Crystal; Symmetry; System; Method; Remark; Transition level above valence band (+1/0) [eV]
InF3; R-3c; Vac_{F}; ML-r²SCAN with HSE06 band edges; further charges may be stable; 5.3
CdMgTe2; P-4m2; interstitial Te; ML-HSE06; further charges may be stable; 0.4
Hg2TeO4; P2_1/c; La_{O}; ML-HSE06; further charges may be stable; 1.9
ordered CaSe0.2S0.8; C2/m; Br_{Se}; ML-HSE06; further charges may be stable; 3.2
Sr2Co2ScN3; Cmc2_1; H_{i}; ML-HSE06; further charges may be stable; 0.9
CaBi2SiO6; P2_12_12_1; Vac_{O}; ML-r²SCAN with HSE06 band edges; further charges may be stable; 2.7
LiBAs; P-3m1; As_{B}; ML-r²SCAN with HSE06 band edges; further charges may be stable; 0.3
Na3Sn2BrF6; R-3c; Vac_{F}; ML-HSE06; further charges may be stable; 2.9
Li8CeS6; P-3m1; Y_{Ce}; ML-r²SCAN+rVV10 with HSE06 band edges; further charges may be stable; 0.5
Se; P3_121; Cu_{i}; ML-HSE06; further charges may be stable; 1.0
MgAlAsS; R3m; Vac_{As}; ML-r²SCAN+rVV10 with HSE06 band edges; further charges may be stable; 1.5
orthorhombic antiperovskite Sr3SiO; -; N_{Si}; ML-DD-RSH-CAM; further charges may be stable; 0.4
MgGa2GeN4; I-42m; Ga_{i}; ML-r²SCAN with HSE06 band edges; further charges may be stable; 3.4
AgMg2InSe4; I-42m; Cd_{Ag}; ML-HSE06; further charges may be stable; 2.2
SbON; P4/nmm; N_{O}; ML-r²SCAN+rVV10 with HSE06 band edges; further charges may be stable; 0.3
Cs2ScIO6; R3; Vac_{O}; ML-DD-RSH-CAM; further charges may be stable; 3.3
CdGa4P4Se; R3m; Vac_{P}; ML-DD-RSH-CAM; further charges may be stable; 1.2
CuHg2GaS4; I-4; H_{i}; ML-HSE06; further charges may be stable; 1.0
Sr3NiPtO6; R-3c; H_{i}; ML-DD-RSH-CAM; further charges may be stable; 3.1
NF3; P2_13; La_{N}; ML-HSE06; further charges may be stable; 3.3
Cu2CdSnSe2S2; Fmm2; In_{Cd}; ML-HSE06; further charges may be stable; 0.9
Hf3O3N2; Cmc2_1; S_{N}; ML-DD-RSH-CAM; further charges may be stable; 4.6
Sc2Se3; Fddd; F_{Se}; ML-r²SCAN with HSE06 band edges; further charges may be stable; 1.4
MoS2; R3m; F_{S}; ML-r²SCAN+rVV10 with HSE06 band edges; further charges may be stable; 0.7